hexagonal Ba1 Ga1 O7 Y1 Zn3 [#186], (10-10) face
functional: ML-r²SCAN
ionization potential: 4.82 eV

monoclinic Hg1 Li1 O5 Pu1 [#15], (31-1) face
functional: ML-r²SCAN
ionization potential: 6.83 eV

triclinic O24 P6 Ti1 V5 [#1], (010) face
functional: ML-r2SCAN+U+rVV10
ionization potential: 5.52 eV

monoclinic O6 Ti2 Zr1 [#15], (110) face
functional: ML-r²SCAN
ionization potential: 7.70 eV

La2CrO6 [Cm], (001) surface
functional: ML-r²SCAN
ionization potential: 6.32 eV

orthorhombic Cr2 Mg3 O9 [#63], (001) face
functional: ML-r²SCAN
ionization potential: 7.46 eV

monoclinic Cl1 F3 Ge1 [#4], (10-1) face
functional: ML-r2SCAN+rVV10
ionization potential: 9.45 eV

monoclinic Os1 Ru1 Se4 [#14], (010) face
functional: ML-r2SCAN+rVV10
ionization potential: 4.98 eV

rhombohedral Be1 Si2 Te1 [#160], (11-20) face
functional: ML-r²SCAN
ionization potential: 4.99 eV

layered trirutile LiNbMoO₆, (001) face
functional: ML-r²SCAN
ionization potential: 7.13 eV

rhombohedral O8 Th3 Ti1 [#166], (10-14) face
functional: ML-r²SCAN
ionization potential: 6.17 eV

Ba2HfS6 [P42/nmc], (001) surface
functional: ML-r2SCAN+rVV10
ionization potential: 5.40 eV

cubic Hf1 Se8 Sr6 [#225], (111) face
functional: ML-r2SCAN+rVV10
ionization potential: 3.88 eV

monoclinic Mn1 S4 Ti1 [#12], (100) face
functional: ML-r2SCAN+rVV10
ionization potential: 6.09 eV

RbNbTeO6 [Imma], (121) surface
functional: ML-r²SCAN
ionization potential: 5.52 eV

cubic Ba2 Mn1 Mo1 O6 [#225], (110) face
functional: ML-r2SCAN+U
ionization potential: 4.65 eV

orthorhombic Mg1 Ru2 Te5 [#58], (101) face
functional: ML-r2SCAN+rVV10
ionization potential: 4.59 eV

trigonal N2 Se1 Zr2 [#164], (0001) face
functional: ML-r²SCAN
ionization potential: 6.43 eV

tetragonal Ca1 Cd1 Te2 [#139], (114) face
functional: ML-r²SCAN
ionization potential: 4.92 eV

cubic Ni1 O6 Sn2 W1 [#205], (100) face
functional: ML-r²SCAN
ionization potential: 5.74 eV

tetragonal Ga4 I4 S3 Te1 [#141], (110) face
functional: ML-r2SCAN+D4
ionization potential: 6.17 eV

triclinic Be2 Cd1 S4 Zn1 [#2], (01-1) face
functional: ML-r²SCAN
ionization potential: 6.54 eV

Cd3Te2S [P3m1], (01-13) surface
functional: ML-r2SCAN+rVV10
ionization potential: 5.61 eV

triclinic Cr1 Mo4 O5 Sc1 Se5 [#2], (100) face
functional: ML-r²SCAN
ionization potential: 5.07 eV